Rough figures, taken from calculations and perturbed at random.

Result for the interface of In0.6875Ga0.3125P with In0.375Ga0.625As0.0625P0.9375 on a (001) AlAs0.9375Sb0.0625 substrate, approximate HSE06 with spin–orbit coupling level, electron barrier from the first layer into the second: -0.11 eV.
For diffusion of interstitial As in cuprite Cu2O (q = -1) (remark: The lowest form's or the saddle's largest moves, in the smaller cell and then in HSE06, add up to over 0.8 Å, so HSE06's value is less sure), approximate HSE06 gives the migration barrier (in all three dimensions) as 1.1 eV.
The approximate r2SCAN data give the segregation energy (from the interior of Si) for B in place of Ge or Si at the interface of Si on Si0.75Ge0.25(001) (0.83×10¹⁴ per cm²) (remark: the alloy is an ordered stand-in) as -0.02 eV.
Note that the approximate r2SCAN (Ansatz, on a learned potential's structure, mesh ang: 32) segregation energy per defect for a Σ5(210) grain boundary in Cu with C in hole 2 and its roomy atom taken out, in a 2-fold cell is -0.50 eV.
Estimated segregation energy (from the interior of Ge) for the GaAs/Ge(110) heterojunction with Sb replacing an interfacial Ge atom (1.46×10¹⁴ cm⁻²) (approximate HSE06): -0.01 eV.
What does approximate HSE06 give for the binding energy (positive if they attract) (Ge_Zr(-2) + Si_Zr(0) → Ge_Zr–Si_Zr(-2)) of a complex of a Si atom occupying a Zr lattice site and a Ge atom occupying a Zr lattice site in baddeleyite (O2Zr)? about 0.77 eV.
System: the interface of Hg0.4375Cd0.5625Te with CdSe0.3125Te0.6875 on a (001) CdTe substrate; functional: approximate HSE06 with spin–orbit coupling; hole barrier from the first layer into the second: about 0.3 eV.
